Machine-learning estimates, not calculations

1. alpha-Al2O3, As_O-N_i pair: ML-HSE06 (remark: shallow levels aren't counted) +3/+2 level below the conduction band minimum 6.7 eV
2. β-Si3N4, Ge on Si's site next to interstitial Li: ML-estimated HSE06 pair binding energy for a Fermi level at the conduction band's bottom 0.11 eV
3. hexagonal La2O3, Cu on La's site next to Y on La's site: surrogate HSE06 (remark: shallow levels aren't counted) E_C − ε(0/-1) 3.74 eV
4. 4H-SiC, Al_C-F_i pair: estimated HSE06 charge-conserving binding energy for Al_C(0) + F_i(+1) → Al_C–F_i(+1) 2.01 eV